Machine-learning estimates, not calculations

ML-r2SCAN+rVV10 run on P-62m Pd2Si(11-21) on P6/mmm SrAg5(0001) finished: work of separation per unit area = 2.32 J/m2